Properties predicted by machine learning for possibly hypothetical materials.

| formula | space group | functional | hole effective mass [m₀] |
|---|---|---|---|
| monoclinic C13H11ClS3 | P21, No. 4 | ML-r2SCAN+rVV10 | 7.7 |
| monoclinic NaAgNi(PO4)F | P21/c, No. 14 | ML-r2SCAN+U | 6.2 |
| monoclinic TcSi23O48 | C2, No. 5 | ML-DFT-r2SCAN | 23.3 |
| triclinic AgPu(VO4)2 | P-1, No. 2 | ML-DFT-r2SCAN | 5.7 |
| CsAuCl4O12 | P-1 | ML-DFT-r2SCAN | 20.1 |
| triclinic BTe2H7C7O7 | P1, No. 1 | ML-r2SCAN+rVV10 | 1.95 |
| K2U3GeO12 | R-3m | ML-DFT-r2SCAN | 2.75 |
| monoclinic Li2BeSiO4 | Pc, No. 7 | ML-r2SCAN+rVV10 | 4.1 |
| monoclinic BiAsSe3 | P21/m, No. 11 | ML-DFT-r2SCAN | 0.68 |
| monoclinic SrY5SnGe3S16 | Cc, No. 9 | ML-DFT-r2SCAN | 12.2 |
| trigonal BaAg2SiSe4 | P3121, No. 152 | ML-r2SCAN+rVV10 | 0.86 |
| tetragonal Cs4KMn2AgF12 | I4/mmm, No. 139 | ML-r2SCAN+U | 4.1 |
| monoclinic Sr2LaGa11O20 | Cm, No. 8 | ML-DFT-r2SCAN | 6.0 |
| monoclinic K2Li2ZrSe4 | C2/m, No. 12 | ML-DFT-r2SCAN | 0.75 |
| tetragonal RbIn4As3Te2 | P-4m2, No. 115 | ML-DFT-r2SCAN | 0.52 |
| AlGa2Se6O15F3 | P-1 | ML-DFT-r2SCAN | 7.1 |
| monoclinic U3AlFe2O12F3 | C2/c, No. 15 | ML-DFT-r2SCAN | 4.1 |
| monoclinic TbNbO4 | P2/c, No. 13 | ML-r2SCAN+rVV10 | 2.16 |
| triclinic Gd2Tc2O7 | P-1, No. 2 | ML-DFT-r2SCAN | 5.5 |
| orthorhombic Ca2CoNi3Sb4O16 | Fdd2, No. 43 | ML-r2SCAN+U | 15.0 |
| tetragonal MgSO4 | I41/a, No. 88 | ML-DFT-r2SCAN | 4.5 |
| cubic ordered In0.25Ga0.75Sb | P-43m, No. 215 | ML-r2SCAN+rVV10 | 0.297 |
| CuBaNpSe3 | Cmcm | ML-r2SCAN+rVV10 | 1.23 |
| orthorhombic BaLuCuSe3 | Cmcm, No. 63 | ML-DFT-r2SCAN | 0.69 |